Read every value below as a machine-learned estimate of what the stated method would give, not as a calculation or measurement. Some random noise has been added.

System: interstitial Li trapped by a single SV defect in diamond cubic Si (Fd-3m) (remark: all defects neutral); functional: surrogate HSE; interstitial trapping energy: 2.17 eV.
The value we adopt for the surrogate r2SCAN+rVV10 relaxed adhesion energy (work per area to split the interface, minimized over which surface keeps the impurity) of a layer of Cd (0001) on a substrate of V-ended SrVO3 (001) with Cl at a dose of 1.2e15 cm^-2 sandwiched between them (remark: this method has passed no lab check, and failed one on pairs that react) is 1.0 J m-2.
As for the As_Si substitutional defect at the interface between TiCu2Al and Si (110) (remark: an idealized interface), the segregation energy with surrogate r²SCAN comes out at -0.72 eV.
For a system consisting of the (Ni_i + Hf_Si) complex in zincblende Si0.5Ge0.5 (F-43m, #216, ordered arrangement of the alloy atoms), the surrogate HSE pairing energy (energy released on pairing) for neutral pair from neutral constituents is 0.61 eV.
Our surrogate r²SCAN estimate of the bulk-to-interface transfer energy (dopant energy at the best interface site minus that in the semiconductor) for a single Ti interstitial at the plane of contact between ScZn12 and Si (111) (remark: an idealized interface) is -1.0 eV.
Q: What is the surrogate HSE complex binding energy for neutral defects (energy cost of separating the pair) for V$_\text{O}$–Li$_\text{i}$ in rhombohedral lanthanum aluminum oxide (R-3c)? A: about 1.22 eV.
According to surrogate HSE, the Eb (neutral defects, positive if bound) for a defect pair of ruthenium on a lattice site and zirconium in an interstitial position in germanium equals 1.81 eV.
According to surrogate r²SCAN, the impurity-modified work of separation for the interface between Cu (111) and Pd2Si (10-11) containing 7.0e14 atoms/cm² of Si (remark: not checked against measurements) equals 2.2 J m-2.
Turning to Te occupying one Ge site at the junction of LaSi (FeB type) and Ge (110) (remark: an idealized interface), the surrogate r²SCAN segregation energy (energy change on moving the dopant from inside the semiconductor to its most stable interface site) amounts to -2.76 eV.
Note on a vanadium substitutional paired with an Y substitutional in elemental silicon-I: binding energy E_b (neutral pair from neutral constituents, energy released on pairing) with surrogate HSE is 3.5 eV.
Evaluating the interfacial work of separation (both surfaces relaxed, impurity retained by the one that binds it more strongly) for the TiN (001)/YF3 (010) stack with Mg at 12.7 atoms per nm² between the layers (remark: this method failed a lab check: a work of adhesion's change between two substrates) with surrogate r2SCAN+rVV10 gives 0.52 J m-2.
